LaPd3 (100)/Rh (100), fit 4; ML-r²SCAN+rVV10 (remark: this method failed a lab check); ideal work of separation (W_sep) 4.1 J/m2
Ca3BiN (110)/CaWO4 (001), fit 2; ML-r²SCAN+rVV10 (remark: this method failed a lab check); ideal work of separation (W_sep) 0.6 J/m2
BiOBr (001)/Rb2Se (111); ML-r²SCAN+rVV10 (remark: this method failed a lab check); ideal work of separation (W_sep) 0.2 J/m2
ScSe (100)/WP2 (010); ML-r²SCAN+rVV10 (remark: this method failed a lab check); ideal work of separation (W_sep) 1.4 J/m2
Cu3Sn (001)/MnGa (001); ML-r²SCAN+rVV10 (remark: this method failed a lab check); ideal work of separation (W_sep) 2.9 J/m2
I4/mcm Ta2Ni(211) on I4/mcm TiSb2(110); ML-r²SCAN+rVV10 (remark: this method failed a lab check); ideal work of separation (W_sep) 3.5 J/m2
Pm-3m YMg(100) on Fm-3m Al(100); ML-r²SCAN+rVV10 (remark: this method failed a lab check); ideal work of separation (W_sep) 2.5 J/m2
R-3m Bi(0001) on Pnma Sb2S3(100); ML-r²SCAN+rVV10 (remark: this method failed a lab check); ideal work of separation (W_sep) 0.3 J/m2
WC (10-10)/In6WO12 (12-3-1); ML-r²SCAN+rVV10 (remark: this method failed a lab check); ideal work of separation (W_sep) 1.5 J/m2
MgF2 (110)/hexagonal CdSe (10-10), fit 2; ML-r²SCAN+rVV10 (remark: this method failed a lab check); ideal work of separation (W_sep) 0.4 J/m2
V8N (100)/Ta2C (0001); ML-r²SCAN+rVV10 (remark: this method failed a lab check); ideal work of separation (W_sep) 5.7 J/m2
R-3c Ni3C(01-12) on P-6m2 TaN(10-10); ML-r²SCAN+rVV10 (remark: this method failed a lab check); ideal work of separation (W_sep) 3.1 J/m2